Surrogate-model predictions

compound	method	remark	ideal work of separation [J m-2]
Fm-3m Ca(100) grown on F-43m InAs(110)	ML-r2SCAN+rVV10	this method failed a lab check: work of separation	1.7
P21/c Pd7Se2(10-1) grown on Fm-3m DyH2(110)	ML-r2SCAN+rVV10	-	2.7
NiAl(110) on top of B-terminated MgB2(0001)	ML-r2SCAN+rVV10	this method has passed no lab check, and failed one on pairs that react	4.1
Cr(110) on top of TiSi-terminated Ti5Si3(0001)	ML-r2SCAN+rVV10	this method has passed no lab check, and failed one on pairs that react	3.7
I4/mmm WSi2(001) grown on P63/mmc AuSn(10-11)	ML-r2SCAN+rVV10	-	2.2
Fm-3m Cs2SnCl6(110) grown on R-3m RbDyO2(10-14)	ML-r2SCAN+rVV10	-	0.3
Ibam Ti6Ge5(010) grown on Im-3m Li(100)	ML-r2SCAN+rVV10	-	1.9
P63/mmc Ti3Al(0001) on Fm-3m NaBr(100)	ML-r2SCAN+rVV10	this method failed a lab check: work of separation	0.6
Fd-3m Ti2C(111) grown on R-3m B6P(0001)	ML-r2SCAN+rVV10	this method failed a lab check: work of separation	5.9
R-3c LaCuO3(01-12) grown on Pnma MoO3(100)	ML-r2SCAN+rVV10	this method failed a lab check: work of separation	1
Fm-3m ZrB12(111) grown on P-3m1 HfTe2(0001)	ML-r2SCAN+rVV10	-	0.5
Pm-3m SrMnO3(110) grown on Fm-3m Mg2Si(110)	ML-r2SCAN+rVV10	-	2